# Surrogate-model predictions for possibly hypothetical materials

With ML-r²SCAN+rVV10, we obtain for amorphous gallium-silicon-tellurium (6 at.% Ga, 6 at.% Si and 88 at.% Te) (remark: a learned potential made the glass) a mass density (ρ) of 5.45 g/cm3.
Calculations on amorphous iridium-yttrium (68 at.% Ir and 32 at.% Y) with ML-r²SCAN (remark: a learned potential made the glass) yield a mass density (ρ) of 12.61 g/cm3.
With ML-r²SCAN+rVV10, we obtain for amorphous Y51Si49 oxynitride with 23% N (remark: a learned potential made the glass) a mass density (ρ) of 4.10 g/cm3.
Calculations on amorphous arsenic-antimony-tellurium (45 at.% As, 22 at.% Sb and 33 at.% Te) with ML-r²SCAN+rVV10 (remark: a learned potential made the glass) yield a mass density (ρ) of 5.55 g/cm3.
Calculations on amorphous gallium-germanium-sulfur (31 at.% Ga, 35 at.% Ge and 34 at.% S) with ML-r²SCAN+rVV10 (remark: a learned potential made the glass) yield a mass density (ρ) of 4.30 g/cm3.
Calculations on amorphous Pb43Ti37Bi20 oxide with ML-r²SCAN+rVV10 (remark: a learned potential made the glass) yield a mass density (ρ) of 7.10 g/cm3.
With ML-r²SCAN+rVV10, we obtain for amorphous Nb15.7La12.5Hf4.6O67.2 (remark: a learned potential made the glass) a mass density (ρ) of 5.89 g/cm3.
Calculations on amorphous Hf19.1Ge7.2La4.4Si3.4O65.9 with ML-r²SCAN+rVV10 (remark: a learned potential made the glass) yield a mass density (ρ) of 7.18 g/cm3.
Calculations on amorphous germanium-antimony-tellurium (11 at.% Ge, 59 at.% Sb and 30 at.% Te) with ML-r²SCAN+rVV10 (remark: a learned potential made the glass) yield a mass density (ρ) of 5.99 g/cm3.
Calculations on amorphous Si63Ca37 oxynitride with 17% N with ML-r²SCAN+rVV10 (remark: a learned potential made the glass) yield a mass density (ρ) of 2.77 g/cm3.
Calculations on amorphous molybdenum-germanium-nitrogen (12 at.% Mo, 57 at.% Ge and 31 at.% N) with ML-r²SCAN (remark: a learned potential made the glass) yield a mass density (ρ) of 5.56 g/cm3.
Calculations on amorphous Ta16.3Ga7.7P6.8O69.2 with ML-r²SCAN+rVV10 (remark: a learned potential made the glass) yield a mass density (ρ) of 5.69 g/cm3.
Calculations on amorphous Ca25.2Al19.8O55 with ML-r²SCAN+rVV10 (remark: a learned potential made the glass) yield a mass density (ρ) of 2.95 g/cm3.
Calculations on amorphous Ge19.1Zn10.3Sn7.4O63.2 with ML-r²SCAN+rVV10 (remark: a learned potential made the glass) yield a mass density (ρ) of 5.09 g/cm3.
Calculations on amorphous La35.4Al5.8O52.9N5.9 with ML-r²SCAN+rVV10 (remark: a learned potential made the glass) yield a mass density (ρ) of 5.93 g/cm3.
With ML-r²SCAN+rVV10, we obtain for amorphous P22.6Al8.4O69 (remark: a learned potential made the glass) a mass density (ρ) of 2.46 g/cm3.
With ML-r²SCAN+rVV10, we obtain for amorphous Ti18.6Zr9.7Pb7.5O64.2 (remark: a learned potential made the glass) a mass density (ρ) of 5.48 g/cm3.
With ML-r²SCAN, we obtain for amorphous iron-yttrium-boron (60 at.% Fe, 33 at.% Y and 7 at.% B) (remark: a learned potential made the glass) a mass density (ρ) of 5.83 g/cm3.
Calculations on amorphous Te13.7Hf10.7Si9O66.7 with ML-r²SCAN+rVV10 (remark: a learned potential made the glass) yield a mass density (ρ) of 5.62 g/cm3.
With ML-r²SCAN+rVV10, we obtain for amorphous indium-arsenic-selenium (10 at.% In, 19 at.% As and 71 at.% Se) (remark: a learned potential made the glass) a mass density (ρ) of 4.66 g/cm3.
Calculations on amorphous Ti72Hf15Lu13 oxide with ML-r²SCAN+rVV10 (remark: a learned potential made the glass) yield a mass density (ρ) of 5.61 g/cm3.
Calculations on amorphous Sb48Hf14S38 with ML-r²SCAN+rVV10 (remark: a learned potential made the glass) yield a mass density (ρ) of 5.69 g/cm3.
Calculations on amorphous Si56La17Ca15Pd12 oxide with ML-r²SCAN+rVV10 (remark: a learned potential made the glass) yield a mass density (ρ) of 3.71 g/cm3.
Calculations on amorphous Te17.1Ta14O69 with ML-r²SCAN+rVV10 (remark: a learned potential made the glass) yield a mass density (ρ) of 6.40 g/cm3.
With ML-r²SCAN, we obtain for amorphous nickel-cobalt-silicon-boron (37 at.% Ni, 22 at.% Co, 9 at.% Si and 32 at.% B) (remark: a learned potential made the glass) a mass density (ρ) of 7.48 g/cm3.
Calculations on amorphous Zn37Ge8.7O54.3 with ML-r²SCAN+rVV10 (remark: a learned potential made the glass) yield a mass density (ρ) of 5.27 g/cm3.
With ML-r²SCAN+rVV10, we obtain for amorphous germanium-tellurium-selenium (27 at.% Ge, 52 at.% Te and 21 at.% Se) (remark: a learned potential made the glass) a mass density (ρ) of 5.07 g/cm3.
With ML-r²SCAN+rVV10, we obtain for amorphous bismuth-silver-selenium (43 at.% Bi, 21 at.% Ag and 36 at.% Se) (remark: a learned potential made the glass) a mass density (ρ) of 7.63 g/cm3.
With ML-r²SCAN+rVV10, we obtain for amorphous Ti18.7Nb12.5O68.8 (remark: a learned potential made the glass) a mass density (ρ) of 4.20 g/cm3.
With ML-r²SCAN+rVV10, we obtain for amorphous Al42Si33Nb25 oxynitride with 32% N (remark: a learned potential made the glass) a mass density (ρ) of 3.64 g/cm3.
With ML-r²SCAN+rVV10, we obtain for amorphous Y32Al3.6Zr3.2Hf1.6O52.4N7.1 (remark: a learned potential made the glass) a mass density (ρ) of 5.19 g/cm3.
With ML-r²SCAN+rVV10, we obtain for amorphous Si19.7K19.2Na5B1.8O54.2 (remark: a learned potential made the glass) a mass density (ρ) of 2.39 g/cm3.